At the ML-r2SCAN level, Ni2BeSi (space group P21) shows a plasma frequency of 3.16 eV.

According to ML-r²SCAN+rVV10, from the Fermi surface, BiNd2C2 (space group I4/mmm) has a mean plasma frequency of 4.24 eV.

According to ML-r2SCAN, Sc4PdCu2In (space group I-42d) has a plasma frequency of 3.76 eV.

At the ML-r2SCAN level, Sc4Si2InFe (space group R-3m) shows a plasma frequency of 2.86 eV.

At the ML-r2SCAN level, Ca10Mg2Sr (space group Cmcm) shows a plasma frequency of 2.95 eV.

According to ML-r2SCAN, GaRh2P (space group R-3m) has a plasma frequency of 5.24 eV.

At the ML-r2SCAN level, Ni5V3Ti4 (space group Amm2) shows a plasma frequency of 1.91 eV.

According to ML-r2SCAN, Cu5Mn2SrBaP7 (space group Amm2) has a plasma frequency of 2.64 eV.